Machine-learning estimates, not calculations

Calculations on a defect pair of Ge incorporated on the Sn sublattice and Ge incorporated on the Sn sublattice in rutile SnO2 in P4_2/mnm, no. 136 with estimated HSE06 yield a binding energy (positive if they attract) (Fermi level at the valence band's top) of -0.16 eV. With estimated HSE06, we obtain for a defect pair of a C interstitial defect and a C interstitial defect in rutile (TiO2) a binding energy (positive if they attract) (C_i(+2) + C_i(+4) → C_i–C_i(+6)) of 0.42 eV. With ML-HSE06, we obtain for a defect pair of Zn at a substitutional site and Ga at a substitutional site in diamond-cubic Ge in Fd-3m, no. 227 a binding energy (positive if they attract) (Fermi level at the valence band's top) of -0.11 eV. Calculations on a defect pair of a Mn interstitial defect and In incorporated on the Mo sublattice in 2H-MoS2 with ML-HSE06 yield a binding energy (positive if they attract) (In_Mo(-2) + Mn_i(+2) → In_Mo–Mn_i(0)) of 1.95 eV. With estimated HSE06, we obtain for a defect pair of a H interstitial defect and P incorporated on the O sublattice in ordered Hf0.5Zr0.5O2 in Pc, no. 7 (atomically ordered alloy) a binding energy (positive if they attract) (P_O(+1) + H_i(+1) → P_O–H_i(+2)) of 0.57 eV. With estimated HSE06, we obtain for a defect pair of Be incorporated on the Si sublattice and Ag incorporated on the Si sublattice in 3C-SiC in F-43m, no. 216 a binding energy (positive if they attract) (Ag_Si(-1) + Be_Si(-1) → Ag_Si–Be_Si(-2)) of 0.33 eV. With estimated HSE06, we obtain for Ga on Si's site next to Ti on Si's site in β-Si3N4 in P63/m a binding energy (positive if they attract) (Ga_Si(-1) + Ti_Si(-1) → Ga_Si–Ti_Si(-2)) of -0.65 eV. With ML-estimated HSE06, we obtain for a defect pair of a native O interstitial and a Cu interstitial defect in α-quartz SiO2 in P3_221, no. 154 a binding energy (positive if they attract) (Cu_i(-1) + O_i(-2) → Cu_i–O_i(-3)) of -0.59 eV.